Neural-network predictions for materials that may not exist (not calculations):

ML-DFT (r2SCAN) gives Sc2Be12NbZn4In2 in Pnma a shear modulus G of 95 GPa.